Estimates, from a fitted model

Columns: ML-estimated high-frequency dielectric constant; ML-estimated Debye θ [K]; ML-estimated band gap [eV]; ML-estimated thermal conductivity [W/(m K)]; ML-estimated enthalpy of formation [eV/atom]
Cs₃Ag₄BiTe₅ (cesium silver bismuth telluride): 9 140 0.94 0.28 -0.58
Ge₀.₉₇Cr₀.₀₃Te: 39 220 0.65 1.8 -0.20
SiAg4S4: 6.3 170 2.27 0.30 -0.38
RbAlTlCuF7: 2.3 300 3.67 1.3 -2.87
BaPd₃S₄ (barium palladium sulfide): 10 250 0.99 2.0 -0.90
La₀.₃Y₀.₇VO₄ (lanthanum yttrium vanadium oxide): 3.9 420 3.47 6.2 -3.17
Al₁.₉Ga₀.₁ZnS₄ (aluminum gallium zinc sulfide): 5.6 430 3.61 3.7 -1.28
Ge₀.₀₁Si₀.₉₉O₂: 2.3 580 8.63 5.7 -3.14
BaCr₂Te₄ (barium chromium telluride): 11 190 0.42 1.1 -0.84
Ir₀.₆₇Se₁.₀₇O₀.₉₃: 12 280 1.03 7.8 -0.59
cobalt(III) oxide: 8 620 1.51 17 -1.27
CsNbSiO5 (Pnma): 3.5 400 3.95 1.7 -2.89
Al₂Ag₄S₅ (aluminum silver sulfide): 5.5 220 2.54 0.37 -0.68
VFe₄As₁₂ (vanadium iron arsenide): 24 420 0.04 3.2 -0.26
Rb₄CaZr₃N₆ (rubidium calcium zirconium nitride): 5.0 310 2.26 1.8 -1.10
Ca₂TaN₃ (calcium tantalum nitride): 5.5 390 2.73 4.8 -1.42